Estimates, from a fitted model

Just to confirm, the room-temperature ML-estimated average volume per atom of CCsNpO5 is 16.79 Å³.